Rh5Pt2Pd9Mn2 in P-1 was studied in ML-r2SCAN, where its imaginary part of the interband dielectric function at 1.5 eV equals 36.1.
Within ML-r2SCAN, SnRh3Ba2 in R-3m is found to have an imaginary part of the interband dielectric function at 1.5 eV of 25.4.
Ru12Ba2Ge7 in P-6 was studied in ML-r2SCAN, where its imaginary part of the interband dielectric function at 1.5 eV equals 29.8.
Ru2Ca2Si2B in C2/m was studied in ML-r2SCAN, where its imaginary part of the interband dielectric function at 1.5 eV equals 13.6.
Pt2NiGa2Ba in I4mm was studied in ML-r2SCAN, where its imaginary part of the interband dielectric function at 1.5 eV equals 22.1.
Within ML-r2SCAN, CeCrOSe2 in C2/m is found to have an imaginary part of the interband dielectric function at 1.5 eV of 3.15.
ordered Hf1.5Ti0.5Fe2Bi2P in Immm was studied in ML-r2SCAN, where its imaginary part of the interband dielectric function at 1.5 eV equals 25.5.
CuAgBa in P63/mmc was studied in ML-r2SCAN, where its imaginary part of the interband dielectric function at 1.5 eV equals 18.6.
Within ML-r2SCAN+rVV10, Cr4AgBa3 in Immm is found to have an imaginary part of the interband dielectric function at 1.5 eV of 16.8.
Within ML-r2SCAN, Ga2Au2AgSr in P-3m1 is found to have an imaginary part of the interband dielectric function at 1.5 eV of 16.9.
Within ML-r2SCAN, Al3RuTi2 in P63/mmc is found to have an imaginary part of the interband dielectric function at 1.5 eV of 30.5.
Within ML-r2SCAN, HfSn2Ba2 in P4/mbm is found to have an imaginary part of the interband dielectric function at 1.5 eV of 14.5.